# ML estimates for known or invented materials (not simulated directly)

## Mn2Sr2LiN3 [C2/c, No. 15]
ML-DFT-r2SCAN results
me*: 1.3 m_0

## MgOs3 [P6_3/mmc, No. 194]
ML-DFT-r2SCAN results
shear modulus of elasticity: 91 GPa

## GaBa2GeN [P2_1/m, No. 11]
ML-r²SCAN+rVV10 results
mean κ_lat at 300 K with no phonon–isotope scattering (r2SCAN phonon BTE): 2.8 W/(m·K)

## ReInBaO6 [P-6c2, No. 188]
ML-DFT-r2SCAN results
high-frequency dielectric constant: 4.2

## ZnCu2GeS4 [Pmn2_1, No. 31], Eu substituting for Zn (Eu(Zn))
ML-r²SCAN with HSE06 band edges results
remark: further charges may be stable
charge-state transition level (+/0) referenced to the VBM: 0.4 eV

## P6/mmm TaB2(0001) on P21/m TiS3(001)
ML-r²SCAN+rVV10 with HSE06 band edges results
remark: this method failed a lab check
Ec − EF at the interface: 0.0 eV

## Sc7PbTl3S13 [R3c, No. 161], N substituting for S (N(S))
an ML model of the study of a defect (r²SCAN, against HSE06's band edges, with one trapped carrier's self-interaction removed) results
remark: further charges may be stable
defect formation enthalpy at mid-gap EF under the growth conditions most favourable to the defect: 1.2 eV

## ordered Cd0.5Zn0.5Te [P3m1, No. 156], Li substituting for Zn (Li(Zn))
ML-DFT-HSE06 results
remark: further charges may be stable
charge-state transition level (0/-) referenced to the VBM: 0.1 eV

## two-layer P2S3 (bulk space group 2)
ML-r²SCAN+rVV10 results
remark: this method failed a lab check
work of separation: 0.23 J/m^2

## Fe3MgO4 [P2/m, No. 10]
ML-r²SCAN+U and HSE06 results
εs: 14

## Sr9Ni2Ge3Ir3 [P6mm, No. 183]
ML-r²SCAN+rVV10 results
shear modulus of elasticity: 19 GPa

## a-Zr55Ni30Mo15 (at.%)
ML-DFT-r2SCAN results
remark: a learned potential made the glass; the modulus is about 15% above a fully relaxed glass's
elastic modulus: 83 GPa

## ScSb3O6 [R-3m], Cd on Sb's site
an ML model of the study of a defect (r²SCAN+rVV10, against HSE06's band edges) results
remark: further charges may be stable
defect formation enthalpy at mid-gap EF under the growth conditions most favourable to the defect: 1.3 eV

## Li3Pa3Mo2C3S11 [R-3c]
ML-r²SCAN+rVV10 results
me*: 11 m_0

## NiLaTe [F-43m, No. 216]
ML-r²SCAN+rVV10 results
effective hole mass: 0.7 m_0

## TeSe2 [C2/c, No. 15], (101) facet, from the bulk band edges
ML-DFT-HSE06 results
VBM depth below vacuum: 5.4 eV

## amorphous SiO2/HfO2 interface modified by an oxide layer of 75 at.% Cs and 25 at.% Zr on a cation basis
ML-DFT-r2SCAN results
remark: a learned potential made the glass; this method failed a lab check; the HfO2 is largely crystalline
threshold-voltage change (ΔVTH): -1.70 V

## WFe5Sr9O21 [Cm, No. 8], (120) facet
ML-RPBE results
CO adsorption energy (RPBE): -0.7 eV

## interface between amorphous Ti0.6La0.4O1.31N0.33 and 4H-SiC
ML-r²SCAN with hybrid band edges results
remark: a learned potential made the glass; this method failed a lab check
conduction band offset (Ti0.6La0.4O1.31N0.33 relative to 4H-SiC): -0.4 eV

## amorphous As78Y22 oxide
ML-DFT-r2SCAN results
remark: a learned potential made the glass
energy of formation (E_form): -2.2 eV per atom

## CuPt2Hf3 [Cmmm, No. 65]
ML-DFT-r2SCAN results
plasma frequency ωp: 4.8 eV

## AgCoF4 [C2/m, No. 12], (11-1) facet
ML-DFT-r2SCAN results
VBM depth below vacuum: 7.0 eV

## interface of SrTi0.25Hf0.75O3 with PbSnO3 on a (001) SrHf0.5Sn0.5O3 substrate
an ML model of a dielectric-dependent hybrid with spin–orbit coupling results
remark: this method failed a lab check
valence band offset ΔEv (positive if lower in PbSnO3): -0.8 eV

## Al4Mg3P2N4 [P1, No. 1]
ML-r²SCANh results
predicted electronic band gap: 3.2 eV

## AlNbMoO7 [P2/c]
ML-r²SCAN+rVV10 results
me*: 2.1 m_0

## CrCaBa2O6 [P2_1/c, No. 14]
an ML model of an optimally tuned hybrid with spin-orbit coupling results
predicted electronic band gap: 2.1 eV

## Ca2Au3Bi [P2], (131) surface
ML-DFT-r2SCAN results
E_vac − EF: 3.6 eV

## Ti3Ga4O12 [P4/nbm, No. 125], (310) facet
ML-DFT-r2SCAN results
surface energy σ: 1.1 J/m^2

## TiW (100) [bcc (100)]/Cu (100) junction, coincidence cell 4
ML-r²SCAN+rVV10 results
remark: this method failed a lab check
work of separation: 3.6 J/m^2

## Rh3IrSrBa9N [I-4m2, No. 119]
ML-PBEsol with spin–orbit coupling results
room-temperature resistivity: 96 uOhm cm

## SrHf0.25Sn0.75O3/YInO3 on SrTiO3(001)
an ML model of a dielectric-dependent hybrid with spin–orbit coupling results
remark: this method failed a lab check
conduction band offset ΔEc (positive if lower in SrHf0.25Sn0.75O3): 0.1 eV

## melt-quenched amorphous (MgO)0.578(Al2O3)0.111(SiO2)0.178(CaO)0.133
ML-r²SCAN+rVV10 results
remark: a learned potential made the glass
elastic modulus: 110 GPa